Estimated by a model fitted to DFT

Sc2O3 (Ia-3), Pt migration by the interstitial mechanism, bixbyite, charge +2 by ML-r2SCAN → migration barrier 1.79 eV